Neural-network predictions for known or invented materials (not first-principles results)

[ML-rev-vdW-DF2] La7V3Pd8S2 [P63/mmc]: formation enthalpy = -0.81 eV atom⁻¹
[ML-r2SCAN+rVV10] monoclinic C12H10N2FeSe2 [C2/c]: formation enthalpy = 0.02 eV atom⁻¹
[ML-r2SCAN+rVV10] orthorhombic Mg2BiO4 [P222_1]: formation enthalpy = -2.16 eV atom⁻¹
[ML-r²SCAN] YGeTaO6 [P312]: formation enthalpy = -2.92 eV atom⁻¹
[ML-r²SCAN] Co2In2Si3 [P3]: formation enthalpy = -0.14 eV atom⁻¹
[ML-r2SCAN+rVV10] monoclinic PdGeP [Cc]: formation enthalpy = -0.32 eV atom⁻¹
[ML-r2SCAN+rVV10] orthorhombic DyCo(CN)6·4H2O [Cmcm]: formation enthalpy = -0.61 eV atom⁻¹
[ML-r²SCAN] orthorhombic BeLiN [Cmce]: formation enthalpy = -0.97 eV atom⁻¹